ML estimates for real and hypothetical materials:

ML-r2SCAN run on amorphous Si47Al41Zn12 oxide (remark: a learned potential made the glass) finished: static dielectric constant = 6.23
ML-r2SCAN run on amorphous AlZrHfTiOx (Al:Zr:Hf:Ti = 64:15:14:7) (remark: a learned potential made the glass) finished: static dielectric constant = 13.3
ML-HSE06 + SOC run on interface of InGaP (In fraction 0.6875) with Al0.8125Ga0.1875As0.1875P0.8125, coherently strained to (001)-oriented GaAs (remark: this method failed a lab check) finished: conduction band offset ΔE_c (positive if lower in In0.6875Ga0.3125P) = -0.11 eV
ML-r2SCAN+rVV10 with HSE06 band edges run on silver (110)/ML tin diselenide junction (remark: this method failed a lab check) finished: n-type Schottky barrier = 0.02 eV
ML-r2SCAN run on Mn20Zn2Ga3Sn5Ir10 (P-4m2) finished: shear modulus μ = 58 GPa
ML-HSE06 + SOC run on Si0.5Ge0.5/In0.0625Ga0.9375As0.6875P0.3125 on Ge(001) (remark: this method failed a lab check) finished: conduction band offset ΔE_c (positive if lower in Si0.5Ge0.5) = 0.33 eV
ML-r2SCAN run on interface between niobium diboride and aluminum phosphide (110) finished: interfacial energy γ = 1.32 J/m2
ML-r2SCAN run on amorphous Sc-Hf-O-N (cation ratio Sc:Hf = 87:13, N/(N+O) = 0.46) (remark: a learned potential made the glass) finished: static dielectric constant = 24.2
ML-r2SCAN+rVV10 run on titanium diselenide/ML zirconium trisulfide junction finished: unrelaxed interfacial cleavage energy = 0.28 J/m2
ML-r2SCAN+U run on CsFeRu2O8 (C2/m) finished: hole effective mass = 6.7 m₀
ML-r2SCAN run on CaSi4P3 (P6/mmm) finished: shear modulus μ = 38.9 GPa
ML-r2SCAN run on CsAlSi3O8 (P-1) finished: electron effective mass = 0.48 m₀
ML-HSE06 + SOC run on interface of GaAsSb (Sb fraction 0.125) with InGaP (In fraction 0.9375), coherently strained to (110)-oriented GaAs (remark: this method failed a lab check) finished: valence band offset ΔE_v (positive if lower in In0.9375Ga0.0625P) = 0.47 eV
ML-PBEsol run on Zr3Ge2 (P4/mbm) finished: K_0 = 137 GPa
ML-r2SCAN+rVV10 with HSE06 band edges run on tin(IV) fluoride (001) on Ba2BiSbO6 (01-12) finished: valence band offset ΔE_v (positive if lower in Ba2BiSbO6) = -5.24 eV
ML-r2SCAN run on Tl3HgCd2F9 (P-3m1) finished: shear modulus μ = 17.0 GPa